At the ML-HSE06 hybrid DFT level, cubic Na₂PtBr₆ (Fm3̄m) shows an ion-clamped dielectric constant of 3.98.
At the ML-r2SCAN+rVV10 level, non-crystalline Ta–La–Sn–O (20.4 at.% Ta, 5.6 at.% La, 4.9 at.% Sn and 69.1 at.% O) (remark: a learned potential made the glass) shows a formation energy E_f of -3.01 eV per atom.
At the ML-r2SCAN+U level, Pb2CuMoO6 (I4/m) shows an estimated band gap of 1.34 eV.
According to ML-r2SCAN meta-GGA, the (210) surface of cubic SrS (Fm3̄m) (from the bulk band edges) has an E_vac − E_VBM of 4.84 eV.
At the ML-r2SCAN meta-GGA level, SrCl4 (P-1) (at 300 K) shows a lattice thermal conductivity without isotope scattering of 0.74 W/(m·K).
According to ML-r2SCAN+rVV10, amorphous In42Ga34Si24 oxide (remark: a learned potential made the glass) has a modulus of elasticity in tension of 96 GPa.
According to ML-r2SCAN meta-GGA, BiZn on amorphous Al2O3 (remark: a learned potential made the glass) has a work of adhesion W_ad for rigid separation of 0.37 J/m².
According to ML-HSE06 hybrid DFT, SrAgScSe3 (P-1) has an ion-clamped dielectric constant of 7.06.
According to ML-HSE06 hybrid DFT, Ba at the K position (BaK) in antiperovskite K₃OI (remark: further charges may be stable) has a donor level (+/0) above E_v of 2.22 eV.
At the ML-r2SCAN meta-GGA level, orthorhombic La₅Co₂In (Immm) shows an unscreened plasma frequency of 2.49 eV.
According to ML-r2SCAN+rVV10, a film of TiSe(101̄0) on Bi(0001) (remark: this method failed a lab check) has a work of separation of 0.42 J/m².
At the ML-r2SCAN+rVV10 with HSE06 band edges level, a Ti(0001)/ZnSe(110) stack (remark: this method failed a lab check) shows an n-type Schottky barrier of 0.23 eV.